Estimates, from a fitted model

For each compound: ML-estimated band gap energy [eV]; ML-estimated dielectric constant; ML-estimated thermal conductivity [W/(m K)]
Cd0.78Se0.85Ga0.15P0.22 = 1.6, 11, 1.47
Al0.03Ga0.97N = 3.4, 10, 61
Mo0.99W0.01O3 = 3.0, 18, 5.8
hexagonal Li0.21Zn0.79Ga0.9Ge1.1N3 (#186) = 3.1, 10, 12.2
CuSbSI2 = 1.4, 21, 0.69
NaInZrS4 = 2.2, 17, 1.53
Ag2Hg3Ge2Se8 = 1.2, 18, 0.361
Re0.01Mo0.99Se2 = 1.4, 14, 29.2
InO6SbBa2 = 3.1, 18, 5.9
CuBi4SeO7 = 1.5, 34, 1.06
Cd0.99Lu0.01O = 2.5, 18, 7.0
CrGa(PO3)2 = 3.1, 7.6, 4.23
VRhS4 = 0.63, 20, 8.9
Lu0.32Ho0.68VO4 = 3.7, 11, 6.5
Cs2Sn0.88In0.12I5.89 = 1.2, 8, 0.382
Ca2SrZnF8 = 9.2, 10, 1.85
LaAlS3 = 2.9, 21, 1.66
K3Ta2.88Nb0.12B2O12 = 4.1, 37, 2.32
orthorhombic ErScO3 (#62) = 5.9, 24, 2.69
RbPbCO3F = 4.3, 19, 0.89
KLi2FeF6 = 3.9, 7.0, 2.50
Sm7SbP2O17 = 4.4, 16, 1.33
Sm2Mn2Se2O3 = 1.5, 23, 2.21
Li6AsS5Cl = 2.9, 8, 1.66
Na9Ga2S3Br9 = 3.8, 6.8, 0.78
BaGa2SnS6 = 2.9, 12, 0.91
Nd0.13Lu0.87VO4 = 3.7, 11, 6.7
monoclinic Dy4Se3S4 (#12) = 1.6, 16, 2.26
TiZn2FeSe5 = 1.1, 14, 1.58
V0.7In0.3NO0.05 = 0.57, 30, 7.6
SiSe1.95O0.05 = 2.1, 6.1, 3.15
ZnTe0.07S0.93 = 3.3, 9, 7.9